Surrogate-model predictions for real and hypothetical materials (not simulated directly).

Formula  Space group  Case  Functional  Remark  Result
BInMg2S5  Pbam  -  ML-r²SCAN  -  elastic shear modulus 28.8 GPa
Pd(111) bonded to orthorhombic perovskite-type NaTaO3(001)  -  -  ML-r2SCAN+rVV10 with HSE06 band edges  -  n-type Schottky barrier height 0.81 eV
amorphous Cu45Zr29Ba26 oxide  -  -  ML-r²SCAN  a learned potential made the glass  static relative permittivity 15.9
Al2Se4Zn  Cmcm  zinc-on-selenium antisite (ZnSe), under the most favorable growth conditions for the defect  ML-r2SCAN+rVV10 with HSE06 band edges  further charges may be stable  formation energy for EF in the middle of the band gap 2.20 eV
Nb3Pt/AlP(110) contact  -  -  ML-r2SCAN with HSE06 band edges  this method failed a lab check  n-type Schottky barrier height 0.59 eV
amorphous 62.1GeO2·29.7Al2O3·6.2Ga2O3·2.1La2O3  -  -  ML-r2SCAN+rVV10  a learned potential made the glass  formation energy per atom (E_form) -2.40 eV atom⁻¹
Ga4Ni5Sr2  P2/m  -  ML-r²SCAN  -  elastic shear modulus 43.2 GPa
Ca2N2Sr  P-3m1  yttrium on the strontium site (YSr)  ML-r2SCAN+rVV10 with HSE06 band edges  further charges may be stable  ε(+1/0) − Ev 2.50 eV
Cs3Ge2S6U  C2/m  -  ML-r2SCAN+rVV10  -  predicted band gap 1.08 eV
KMo6Na3Se8  P-1  neutral selenium vacancy (VSe), at the Se-rich extreme  ML-r²SCAN  -  formation energy E_f 3.34 eV
ThPtV  P-62m  -  ML-r²SCAN  -  plasma frequency 2.18 eV
β-Al1.25In0.5Ga0.25O3/β-Al0.25In0.5Ga1.25O3 heterojunction, pseudomorphic on β-Ga2O3(−201)  -  -  an ML model of a dielectric-dependent hybrid + spin-orbit coupling  this method failed a lab check  VBM of the first layer relative to the second layer -0.29 eV
amorphous Ge12As27Te22Se39  -  -  an ML model of a learned potential  -  dens. 4.54 g/cc
amorphous As28Ga11Te4S57  -  -  an ML model of a learned potential  -  dens. 3.27 g/cc
AlGaP (68.75% Al)/AlGaP (18.75% Al) heterojunction, pseudomorphic on GaAs(110)  -  -  ML-HSE06 + spin-orbit coupling  this method failed a lab check  CBM of the second layer relative to the first layer 0.16 eV
TlSb(PO4)2  C2/m  -  ML-HSE  -  electronic contribution to the dielectric constant 2.91